Surrogate-model predictions

At the surrogate r2SCAN+rVV10 level, hexagonal Tm(10$\bar{1}$0) on top of cubic YMg(110) shows a work of separation of 2 J/m². At the surrogate r2SCAN+rVV10 level, cubic ZrMo$_2$(111) on top of D8m V$_5$Si$_3$(101) shows a work of separation of 5.3 J/m². At the surrogate r2SCAN+rVV10 level, CuAu(101) on top of polar orthorhombic hafnia-structured HfO$_2$(100) (remark: this method failed a lab check: a work of adhesion's change between two substrates) shows a work of separation of 0.9 J/m². At the surrogate r2SCAN+rVV10 level, α-W(100) on top of cubic HfRu(110) shows a work of separation of 5.3 J/m². According to surrogate r2SCAN+rVV10, tetragonal CrO$_2$(101) on top of rhombohedral Ti$_8$C$_5$(0001) has a work of separation of 5.4 J/m². According to surrogate r2SCAN+rVV10, P-62m CaAgAs(10-10) on P63/mmc SrAgP(10-12) has a work of separation of 1.4 J/m². According to surrogate r2SCAN+rVV10, Im-3m V(111) on P63mc ZnS(10-10) [4H polytype] (remark: this method failed a lab check: work of separation) has a work of separation of 2.5 J/m². According to surrogate r2SCAN+rVV10, rhombohedral HgIn(01$\bar{1}$2) on top of cubic Laves phase PrMg$_2$(110) has a work of separation of 2.1 J/m². According to surrogate r2SCAN+rVV10, tetragonal TiGa$_3$(112) on top of NaCl-type InTe(111) has a work of separation of 1.2 J/m². According to surrogate r2SCAN+rVV10, Pbam Y4C5(010) on Pnnm FeP2(010) (remark: this method failed a lab check: work of separation) has a work of separation of 2 J/m². According to surrogate r2SCAN+rVV10, orthorhombic PrScO$_3$(001) on top of tetragonal BaTiO$_3$(110) has a work of separation of 2.8 J/m². According to surrogate r2SCAN+rVV10, trigonal Zr$_5$Te$_6$(10$\bar{1}$1) on top of tetragonal AgAlSe$_2$(101) (remark: this method failed a lab check: work of separation) has a work of separation of 0.5 J/m². At the surrogate r2SCAN+rVV10 level, cubic ScSe(100) on top of hexagonal SrPd$_5$(10$\bar{1}$0) shows a work of separation of 2.8 J/m². According to surrogate r2SCAN+rVV10, tetragonal LaCuOSe(100) on top of hexagonal SrCuAs(10$\bar{1}$0) has a work of separation of 1 J/m². According to surrogate r2SCAN+rVV10, delafossite PtCoO$_2$(0001) on top of chalcopyrite-type ZnSnSb$_2$(110) (remark: this method failed a lab check: work of separation) has a work of separation of 3.6 J/m². According to surrogate r2SCAN+rVV10, tetragonal NbP(001) on top of cubic NbN(100) has a work of separation of 2.9 J/m². At the surrogate r2SCAN+rVV10 level, Fm-3m LaH2(111) on Fm-3m VN(100) shows a work of separation of 1.7 J/m². At the surrogate r2SCAN+rVV10 level, rhombohedral CuRhO$_2$(10$\bar{1}$1) on top of orthorhombic SiSe$_2$(010) shows a work of separation of 0.4 J/m². According to surrogate r2SCAN+rVV10, hexagonal TaSi$_2$(0001) on top of CsCl-type TiRe(100) has a work of separation of 5.4 J/m². According to surrogate r2SCAN+rVV10, hexagonal Zr$_5$Si$_3$(0001) on top of 1T-PtTe$_2$(0001) has a work of separation of 2.1 J/m². According to surrogate r2SCAN+rVV10, tetragonal YSi$_2$(103) on top of trigonal Ho$_2$O$_2$Se(0001) (remark: this method failed a lab check: work of separation) has a work of separation of 1.1 J/m². At the surrogate r2SCAN+rVV10 level, tetragonal BaSrTi$_2$O$_6$(100) [perovskite (110)] on top of monoclinic LaTaO$_4$(100) shows a work of separation of 1.3 J/m². At the surrogate r2SCAN+rVV10 level, α-Th(100) on top of cubic LaRh$_2$(100) shows a work of separation of 3.4 J/m². At the surrogate r2SCAN+rVV10 level, hexagonal TaSi$_2$(10$\bar{1}$0) on top of L12 NbRh$_3$(110) shows a work of separation of 5.3 J/m².